Surrogate-model predictions

cubic V3Sb(100) deposited on orthorhombic PtSi(100)
functional: ML-predicted r2SCAN+rVV10
work of separation: 3.36 J/m²

Pm-3m YB6(110) on Pm-3m YbPd(110)
functional: ML-predicted r2SCAN+rVV10
work of separation: 2.57 J/m²

Fm-3m Co2FeAl(110) on F-43m LiZnP(110)
functional: ML-predicted r2SCAN+rVV10
remark: this method failed a lab check: work of separation
work of separation: 2.41 J/m²

D03 Fe3Al(110) deposited on cubic K2SiF6(110)
functional: ML-predicted r2SCAN+rVV10
remark: this method failed a lab check: work of separation
work of separation: 0.45 J/m²

monoclinic MoO2(010) deposited on hexagonal TaB2(0001)
functional: ML-predicted r2SCAN+rVV10
work of separation: 3.58 J/m²

rhombohedral Sb2Te3(0001) deposited on orthorhombic RuP2(001)
functional: ML-predicted r2SCAN+rVV10
work of separation: 1.02 J/m²

Pm-3m TmTl(111) on P3112 V6C5(0001)
functional: ML-predicted r2SCAN+rVV10
work of separation: 3.37 J/m²

orthorhombic Nb3B4(001) deposited on orthorhombic RuB2(110)
functional: ML-predicted r2SCAN+rVV10
work of separation: 4.59 J/m²

orthorhombic Y4C5(100) deposited on cubic LaCd(110)
functional: ML-predicted r2SCAN+rVV10
work of separation: 1.44 J/m²

Sr(001) deposited on La2SiO5(−101) (X1 oxyorthosilicate structure)
functional: ML-predicted r2SCAN+rVV10
remark: this method failed a lab check: a work of adhesion's change between two substrates
work of separation: 0.67 J/m²

CuZn(110) on ZnO(11−20) (wurtzite structure)
functional: ML-predicted r2SCAN+rVV10
remark: this method failed a lab check: a work of adhesion's change between two substrates
work of separation: 1.26 J/m²

monoclinic NbAs2(20-1) deposited on tetragonal Sr4P2O(101)
functional: ML-predicted r2SCAN+rVV10
remark: this method failed a lab check: work of separation
work of separation: 1.09 J/m²